- hexagonal SrIn2P2(0001) grown on rhombohedral RbDyS2(11-20), lattice match 2: ML-r2SCAN+rVV10 with HSE06 band edges (remark: 4f levels left out) conduction band lineup (SrIn2P2 measured from RbDyS2) 0.07 eV
- trigonal SnS2(0001) grown on cubic Si(110): ML-r2SCAN+rVV10 with HSE06 band edges conduction band lineup (SnS2 measured from Si) 0.40 eV
- P-4m2 AlInP2(112) [zincblende (110)] on Cmcm Ta3N5(110): ML-r2SCAN+rVV10 with HSE06 band edges conduction band lineup (AlInP2 measured from Ta3N5) 0.98 eV
- trigonal HfS2(0001) grown on tetragonal Cu2ZnSnS4(100): ML-r2SCAN+rVV10 with HSE06 band edges conduction band lineup (HfS2 measured from Cu2ZnSnS4) 0.26 eV
- Cm B4C(010) on P63/mmc BN(0001): ML-r2SCAN+rVV10 with HSE06 band edges conduction band lineup (B4C measured from BN) -0.96 eV
- Cm ScAl3N4(010) [wurtzite (11-20)] on I-42d CuInS2(103): ML-r2SCAN+rVV10 with HSE06 band edges conduction band lineup (ScAl3N4 measured from CuInS2) 2.40 eV
- tetragonal SnO2(100) grown on monoclinic TaON(100), lattice match 2: ML-r2SCAN+rVV10 with HSE06 band edges conduction band lineup (SnO2 measured from TaON) -1.43 eV
- cubic KF(100) grown on trigonal Ba5Nb4O15(0001): ML-r2SCAN+rVV10 with HSE06 band edges conduction band lineup (KF measured from Ba5Nb4O15) 2.40 eV
- tetragonal HfO2(100) grown on rhombohedral B6As(10-11): ML-r2SCAN+rVV10 with HSE06 band edges conduction band lineup (HfO2 measured from B6As) 0.54 eV
- tetragonal NdOCl(001) grown on cubic TmN(100): ML-r2SCAN+rVV10 with HSE06 band edges (remark: 4f levels left out) conduction band lineup (NdOCl measured from TmN) 0.69 eV
- cubic ZrO2(110) grown on tetragonal BaWO4(001): ML-r2SCAN+rVV10 with HSE06 band edges conduction band lineup (ZrO2 measured from BaWO4) 0.23 eV
- P-4m2 AlInAs2(100) [zincblende (110)] on R-3m KLaTe2(10-14): ML-r2SCAN+rVV10 with HSE06 band edges conduction band lineup (AlInAs2 measured from KLaTe2) -0.15 eV